Neural-network predictions (not calculations).

At the ML-HSE06 level, Ba2V2O7 in C2/m shows an electronic part of the relative permittivity (εel) of 3.06. At the ML-r2SCAN level, trigonal Sr3Sc2O5Cl2 in P31m shows a static relative permittivity of 14.6. At the ML-r2SCAN level, the platinum/O-terminated diamond(111) interface shows an energy per unit interface area of -0.22 J/m2. According to ML-HSE06, triclinic Sr4NiZn3 in P-1 has an estimated band gap of 0.00 eV. At the ML-r2SCAN level, ScAl7N8 in P3m1 shows a static relative permittivity of 9.0. According to ML-r2SCAN, orthorhombic TaW2MoN6 in Pmmn has an ωp of 2.15 eV. At the ML-r²SCAN with HSE06 band edges level, PtIn2 on AlP(001) (remark: this method failed a lab check) shows an n-type Schottky barrier height of 0.91 eV. According to ML-r²SCAN+U+rVV10, triclinic MgTiO2 in P-1 has an estimated band gap of 0.67 eV.